These calculated values have been blurred a little, so none is exact.

Using approximate HSE06, we find that the binding energy (positive if they attract) (between neutral defects) for Zn on In's site next to a vacancy of In in bixbyite In2O3 (Ia-3) (remark: the host may rearrange around Zn_In–v_In(0)) is 1.1 eV.
Method: approximate HSE06; property: binding energy (positive if they attract) (between neutral defects); structure: interstitial H next to interstitial O in hexagonal La2O3 (P-3m1); value: 2.31 eV.
In approximate HSE06, the binding energy (positive if they attract) (between neutral defects) associated with F on S's site next to Nb on Mo's site in 2H-MoS2 (P63/mmc) is 1.06 eV.
The short answer is that the approximate HSE06 binding energy (positive if they attract) (between neutral defects) for a Si antisite on the Hf site next to a F-on-O substitution in zircon-type HfSiO4 is 2.8 eV.
According to approximate HSE06, the binding energy (positive if they attract) (between neutral defects) for a missing O atom next to a missing O atom in sinoite (Si2N2O) equals about 0.4 eV.
The approximate HSE06 result for the binding energy (positive if they attract) (between neutral defects) of a H interstitial next to a Ga-on-Ge substitution in tetragonal GeO2 is 4.13 eV.
